Properties predicted by machine learning for known or invented materials.

* Ta2O5/Y2O3-doped SiO2 glass (5.4 mol% Ta2O5 and 2.7 mol% Y2O3): an ML model of a learned potential mass density ρm 2.80 g cm⁻³
* monoclinic Fe2NiAuN(10-1) surface [Cm]: ML-DFT (r2SCAN) surface energy γ 1.53 J/m^2
* monoclinic Rb3CeU2S6 [C2/m]: ML-r2SCAN+rVV10 bulk modulus B0 45.1 GPa
* rhombohedral CuVO3 [R3c]: ML-r2SCANh static dielectric constant ε0 39.4
* orthorhombic Pd4AuTe [Cmmm]: ML-DFT (r2SCAN) modulus of rigidity 24.2 GPa
* orthorhombic BiTeO4 [Pna2_1]: ML-DFT (r2SCAN) bulk modulus B0 82 GPa
* tetragonal MgGa6(001) surface [P4/nbm]: ML-DFT (r2SCAN) WF 4.17 eV
* Nb(110) on top of InTaO4(010) (wolframite type): ML-r2SCAN+rVV10 (remark: this method failed a lab check) interface separation energy 2.62 J/m^2
* I41/amd ZrSiO4(110) on F-43m ScNiSb(100): ML-r2SCAN+rVV10 with HSE06 band edges valence-band edge of ZrSiO4 above that of ScNiSb -5.09 eV
* tetragonal Ca3CoN3 [I4mm]: ML-DFT (r2SCAN) effective mass of holes 2.21 m_0
* trigonal NaLiSiF6 [P312]: ML-DFT (r2SCAN) modulus of rigidity 25.3 GPa
* tetragonal Be2NiO3(114) surface [P-4m2]: ML-r2SCAN+rVV10 ionization potential 5.13 eV
* tetragonal Ca5Zn4Al [P4/mmm]: ML-DFT (r2SCAN) bulk modulus B0 37.0 GPa
* GaP0.4375As0.5625/Al0.5Ga0.5As0.75P0.25 on a (001) GaAs substrate: ML-HSE06+SOC (remark: this method failed a lab check) conduction-band edge of Al0.5Ga0.5As0.75P0.25 above that of GaAs0.5625P0.4375 -0.02 eV
* orthorhombic MgHgS2 [Pmc2_1], point defect Fe_Mg, under the most favorable growth conditions for the defect: ML-r2SCAN with HSE06 band edges (remark: further charges may be stable) defect formation energy at mid-gap 0.00 eV
* rhombohedral FeNb11O12 [R-3m]: ML-r2SCAN+U estimated energy gap 0.00 eV
* MgS(100) covered by HfGe2(010), lattice match 2: ML-r2SCAN+rVV10 with HSE06 band edges (remark: this method failed a lab check) n-type SBH 0.81 eV
* orthorhombic La2SeS2 [Immm]: ML-hybrid DFT (HSE06) estimated energy gap 2.95 eV
* tetragonal Zr5ScWC6(100) surface [I4mm]: ML-DFT (r2SCAN) WF 3.46 eV
* triclinic ScTi2CrNi2O9 [P-1]: ML-r2SCAN+U (remark: without LO-TO splitting) highest-frequency Γ mode without LO–TO splitting 736 cm^-1
* YSc4Ga5 [P4/mmm], Sc and Y on each other's sites, charge: 0: ML-DFT (r2SCAN) energy cost of swapping two nearby atoms 0.03 eV
* Ba2Ca4Hf3O10S2 [Cmce], (101) surface: ML-DFT (r2SCAN) ionization potential 4.23 eV
* tetragonal BaPdPtSn2 [I-4m2]: ML-DFT (r2SCAN) Drude plasma frequency 4.80 eV
* tetragonal Tl2SrTiS4 [I-42m], T = 300 K: ML-r2SCAN+rVV10 monoisotopic lattice thermal conductivity 0.49 W m⁻¹ K⁻¹
* rhombohedral GdSI(0001) surface [R-3m]: ML-r2SCAN+rVV10 ionization potential 6.65 eV
* Au4(SO4)Te [P213]: ML-DFT (r2SCAN) (remark: without LO-TO splitting) highest-frequency Γ mode without LO–TO splitting 935 cm^-1
* orthorhombic Ga4SnO7 [Pmn2_1]: ML-DFT (r2SCAN) high-frequency dielectric constant 3.48
* MnAgCuGa [F-43m]: ML-DFT (r2SCAN) Drude plasma frequency 7.16 eV
* monoclinic BaYBSe4 [P2_1/m]: ML-r2SCAN+rVV10 modulus of rigidity 21.7 GPa
* monoclinic KBaNdPd [P2_1]: ML-DFT (r2SCAN) bulk modulus B0 11.7 GPa
* Ti(11-20)–MoTe2 monolayer interface: ML-r2SCAN+rVV10 with HSE06 band edges (remark: this method failed a lab check) n-type SBH 0.82 eV
* Pd5MgPb3 [P63/mcm], (11-20) surface: ML-DFT (r2SCAN) WF 4.22 eV